Learned estimates of DFT results (not first-principles results):

Q: What does ML-r2SCAN meta-GGA give for La2Pt4GaRh3 (space group P-4m2)?
A: The predicted band gap is 0.00 eV.

Task: estimate the ML-r2SCAN meta-GGA result for Mg3Cr11C7N6 (space group P-3m1).
Answer: predicted band gap 0.00 eV